Formula  Method  Remark  Formation energy [eV per atom]
amorphous Mo71Ti17Y12  ML-r²SCAN  a learned potential made the glass  0.27